# Output of a DFT surrogate for possibly hypothetical materials (not calculations)

[ML-r2SCAN+rVV10 with HSE06 band edges] RuSe2(100) on a TiS2(0001) substrate: valence offset (film less substrate) = -0.6 eV
[ML-r²SCAN] Mg3TeSe2(010) slab (space group Cc, No. 9): ionization potential = 6.3 eV
[ML-r2SCAN+rVV10] Al(111) with an YCu5(0001) overlayer (remark: this method failed a lab check): work of separation = 3.0 J/m²
[ML-r2SCAN with HSE06's shift] Si0.61Mg0.39OxNy glass (N/(N+O) = 0.42) (remark: a learned potential made the glass; this method failed a lab check): estimated Tauc gap = 5.0 eV
[ML-r2SCAN with HSE06 band edges] Al2Si2Sb2MoO13 (space group C2/m), O vacancy, in the growth that favours it most (remark: further charges may be stable): formation energy with Fermi level in mid gap = 2.0 eV
[ML-r²SCAN] Co15Mg4Sc (space group P4/mmm, No. 123): formation energy = 0.1 eV/atom
[ML-r2SCAN with HSE06's shift] Sr0.51Zr0.49OxNy glass (N/(N+O) = 0.17) (remark: a learned potential made the glass; this method failed a lab check): estimated Tauc gap = 3.7 eV
[ML-r²SCAN] a-SiO2 with a Ga3Mg overlayer (remark: a learned potential made the glass; this method failed a lab check): effective work function = 3.6 eV
[ML-RPBE] yttrium orthovanadate(001) slab (space group I41/a, No. 88): adsorption energy of CO by RPBE = -0.2 eV
[ML-r2SCAN, quasi-harmonic to first order] Ga5N4 (space group R-3m, No. 166): mean linear thermal expansion at 300 K by r2SCAN = 7 10⁻⁶/K
[ML-r2SCAN+U] Ba2WO5 (space group P21/c): estimated band gap = 3.5 eV
[an ML model of an optimally tuned hybrid with spin-orbit coupling] C12H10Br4 (space group P-1, No. 2): estimated band gap = 5.3 eV
[ML-r2SCAN+rVV10] SnPO4F(100) slab (space group Pnma, No. 62): ionization potential = 8.8 eV
[ML-r²SCAN] Li6Co2Si3NiS12(111) slab (space group Pm, No. 6), from the bulk band edges: ionization potential = 5.4 eV
[ML-r²SCAN] CaGeO3 (space group Imma), neutral O vacancy, O-rich: formation energy = 4.6 eV
[ML-r2SCAN+rVV10 with HSE06 band edges] Ba2YGaTe5 (space group Cmc21), Mg on Ga's site (remark: further charges may be stable): transition level above valence band (0/-1) = 0.1 eV